Estimates, from a fitted model

Columns: ML-estimated highest zone-centre phonon frequency [cm⁻¹]; ML-estimated atomic volume Ω [Å³/atom]
Cs2Ge0.9Zr0.1F6: 630 19.8
NaTiAg3F14: 650 14.3
MgSnAs2: 300 27
Au2OSO3: 1100 15.1
Tl2SeBr4: 210 33
Lu2CuO4: 630 11.9
Nb3FeSb3As3O21: 950 13.9
Ba8Fe3Mo2CO19: 1100 15.6
Fe3Ag4Pd2Cl14: 330 23
Cs6Ho21Se34I: 220 30
Ba3CrN4: 920 19.6
Co0.9Sc2.1SbO6: 710 11.4
CPd: 1100 11.5
Zn0.91Co0.09S [P63mc]: 350 19.6
Sr2ZnNSb: 560 25
BaGa2O4: 810 15.5
Hg2SnS4: 360 24
Na2CuS2O14: 1400 15.0
Nd2SeO6: 820 13.7
NdSbBr2O2: 550 21
Na5Mg2Cl9: 310 23
GaP0.68Sb0.32 [F-43m]: 360 23
Ca3LiP3O11: 1200 12.4
Ga3BSb4: 530 25